ML-r2SCAN meta-GGA gives La3Mg4GaSi4 [Fmmm] a DOS at E_F of 0.356 per eV per atom. ML-r2SCAN meta-GGA gives CeV11Mo5Pt5 [P3] a Young's modulus (Y) of 244 GPa. ML-r2SCAN meta-GGA gives Cr10Co3Cu5Rh6 [P3] an imaginary part of the interband dielectric function at 1.25 eV of 47.1. ML-r2SCAN shifted to the HSE06 gap gives Rb2NaLiPu2Cl12 [Cc] a direct optical absorption coefficient α at λ = 589 nm of 0.0 per μm. ML-r2SCAN meta-GGA gives HfTi2Rh3 [P4/mmm] a ratio of bulk modulus to shear modulus of 3.63. ML-r2SCAN meta-GGA predicts that ordered Hf0.25Zr0.75Co2 [R3m] has a magnetization of 0.551 T. ML-r2SCAN meta-GGA predicts that YRh4Ge6 [I-42m] has a longitudinal sound velocity of 5.26 km/s. ML-r2SCAN+rVV10 predicts that CaY3Sb8Ir4 [Cm] has a current spin polarisation P of 8 %.